Hf9Pd4Au (space group P4/mmm) by ML-DFT (r2SCAN) → K0 144 GPa
tetragonal Ho2MoC2 (space group No. 136) by ML-DFT (r2SCAN) → K0 152 GPa
tetragonal YScTa2Ge2 (space group No. 99) by ML-DFT (r2SCAN) → K0 119 GPa
Ca6La2Ag3Ir3Pd9Pt (space group P2/m) by ML-DFT (r2SCAN) → K0 101 GPa
V6Pt5 (space group Ibam) by ML-DFT (r2SCAN) → K0 204 GPa
hexagonal Ca3SnO2 (space group No. 194) by ML-DFT (r2SCAN) → K0 72 GPa
tetragonal CaCo4B4 (space group No. 86) by ML-DFT (r2SCAN) → K0 209 GPa
Zn11TiTe8Se4 (space group Cm) by ML-r2SCAN+rVV10 → K0 54 GPa
orthorhombic Mg2Zn2Ag3Au3 (space group No. 63) by ML-DFT (r2SCAN) → K0 101 GPa
TaNb12Sn3 (space group Pmmm) by ML-DFT (r2SCAN) → K0 174 GPa
orthorhombic CaRu2O5 (space group No. 71) by ML-DFT (r2SCAN) → K0 150 GPa
tetragonal Ni2BeGeTe4 (space group No. 121) by ML-DFT (r2SCAN) → K0 64 GPa